These calculated values have been blurred a little, so none is exact

Compound & Symmetry & Case & Theory & Binding energy (positive if they attract) (S_O(0) + O_i(0) → S_O–O_i(0)) [eV] \\
\hline
alpha-quartz SiO2 & P3221 & S on O's site next to interstitial O & approximate DFT-HSE06 & 2.67 \\